{"formula": "CuZn(110)/PbF₂(111) (fluorite structure)", "xc": "ML-r2SCAN+rVV10 with HSE06 band edges", "n-type barrier height [eV]": 2.26}